- Cs6PbBr8 [R-3]: ML-r2SCAN+rVV10 hole mass 15 m_e
- RbSnBrF₂ [P2₁/m, No. 11]: ML-r2SCAN+rVV10 hole mass 1.9 m_e
- Nb₃Te₃H₃Se₂S [R3m, No. 160]: ML-r2SCAN+rVV10 hole mass 1.1 m_e
- C₆H₄N₂Mg [Imm2, No. 44]: ML-r2SCAN+rVV10 hole mass 2.9 m_e
- MnBe₃Sn₃Se₇ [Imm2, No. 44]: ML-HSE06 with spin-orbit coupling where it matters, averaged at 300 K, over all directions mean hole mass in HSE06 0.4 mₑ
- BiSe2 [C2/m]: ML-r2SCAN+rVV10 hole mass 0.4 m_e
- In2CoAcO6 [R-3]: ML-r2SCAN+U hole mass 4 m_e
- CaMnF₆ [R-3, No. 148]: ML-r2SCAN+U hole mass 12 m_e
- Ag₃AsF₈ [C222, No. 21]: ML-r2SCAN+rVV10 hole mass 7 m_e
- KClF₄ [I4/mcm, No. 140]: ML-r2SCAN meta-GGA hole mass 21 m_e
- C₈H₂₄Cl₄N₂Ca [Cmc2₁, No. 36]: ML-r2SCAN+rVV10 hole mass 8 m_e
- BaSc2Te4 [Cmcm]: ML-r2SCAN+rVV10 hole mass 0.5 m_e
- PdTcF₆ [R-3, No. 148]: ML-r2SCAN+U hole mass 6 m_e
- BaSrMg4O8 [Cmc21]: ML-r2SCAN+U hole mass 4 m_e
- ordered FrCs₂.₅K₁.₅Br₅ [P222₁, No. 17]: ML-r2SCAN+rVV10 hole mass 5 m_e
- Mg₃F₈·2H₂O [P-1, No. 2]: ML-r2SCAN+U hole mass 17 m_e